# Machine-learning estimates for materials that may not exist (not calculations)

formula & space group & functional & remark & band gap pressure coefficient [meV/GPa] \\
\hline
Ca5(VO4)3F & P-1 & ML-r2SCAN meta-GGA & - & 9 \\
Al₅Sn₉Bi₆As₃S₂₁ & No. 4 & ML-r2SCAN+rVV10 & - & -149 \\
ZnSnO3 & Ibam & ML-r2SCAN+U & - & 30 \\
BaYSn₂F₈ & No. 2 & ML-r2SCAN+U+rVV10 & - & -54 \\
SrMg₄OF₈ & No. 2 & ML-r2SCAN meta-GGA & - & 56 \\
Ca₂LaSbO₆ & No. 14 & ML-r2SCAN meta-GGA & - & 34 \\
cesium manganese fluoride & No. 127 & ML-r2SCAN+U & - & 25 \\
Y₅Er₅Ag₂O₁₆ & No. 12 & ML-r2SCAN meta-GGA & 4f levels left out & 6 \\